Rough figures, taken from calculations and perturbed at random.

System: Ir3Hf on Al2O3 (remark: a learned potential made the glass); functional: approximate DFT (r2SCAN); ideal work of separation with unrelaxed surfaces: 2.41 J/m².
Applied to the Li_Be-V_Be associate in bromellite (BeO) (remark: Li_Be–v_Be can rearrange into a lower defect), approximate hybrid DFT (HSE06) gives the binding energy (Fermi energy at the conduction band edge, energy cost of separating the pair) as -1.25 eV.
Applied to the Al_Zr-Si_Zr associate in baddeleyite (ZrO2) (remark: the host may rearrange around Al_Zr–Si_Zr(+2); the host may rearrange around Al_Zr(+1)), approximate hybrid DFT (HSE06) gives the binding energy (Fermi level at the host's own trapped hole's level, energy cost of separating the pair) as about 0.55 eV.
The approximate HSE06 + SOC data give the band offset CBM(In0.375Al0.625Sb) − CBM(In0.875Al0.125P0.3125Sb0.6875) for the In0.875Al0.125P0.3125Sb0.6875/In0.375Al0.625Sb heterojunction, strained to In0.4375Al0.5625Sb (001) as 1.02 eV.
The predicted band offset VBM(AlAs0.1875Sb0.8125) − VBM(In0.8125Ga0.1875As) for the AlAs0.1875Sb0.8125/In0.8125Ga0.1875As heterojunction, strained to InAs (001), using approximate HSE06 + SOC, is about 0.0 eV.
For the 2D heterostructure phosphorene/PtSe2, the band offset CBM(phosphorene) − CBM(PtSe2) at the approximate r2SCAN+rVV10 with HSE06 band edges level of theory is about 0.18 eV.
In the case of Au migration by the vacancy mechanism in Ir (Fm-3m, fcc, on Ir's site, paired with a vacancy of Ir), the E_f^vac from approximate DFT (r2SCAN) is about 1.75 eV.
Note on a substitutional Fe impurity (Ga or In site) at the In0.5Ga0.5As/InP(001) interface (1.43 x 10^14 cm^-2): segregation energy from bulk In0.5Ga0.5As with approximate DFT (r2SCAN) is about -0.10 eV.
The binding energy (neutral pair from neutral constituents, energy cost of separating the pair) for the Lu_Hf-Sr_Hf associate in monoclinic HfO2 (P21/c) (remark: the host may rearrange around Lu_Hf–Sr_Hf(0); the host may rearrange around Sr_Hf(0)), according to approximate hybrid DFT (HSE06), is 1.2 eV.
The approximate DFT (r2SCAN) value of the ΔE vs. main interface site (Ga site, GaAs atomic layer 4) for a substitutional Mg impurity (Ga or In site) at the In0.5Ga0.5P/GaAs(001) interface (1.56 x 10^14 cm^-2) is 0.15 eV.
The entry for the Be_B-Be_B associate in h-BN records the approximate hybrid DFT (HSE06) binding energy (neutral pair from neutral constituents, energy cost of separating the pair) as 0.33 eV.
For the ε(0/1-) − Ev for W on Hf's site next to interstitial H in monoclinic HfO2 (P21/c), the approximate PBE0 value is 4.4 eV.
This section concerns O on N's site next to a vacancy of N in BN (F-43m) (remark: O_N–v_N can rearrange into a lower defect), whose metastable ε(2+/1+) − Ev in approximate hybrid DFT (HSE06) is about 2.72 eV.
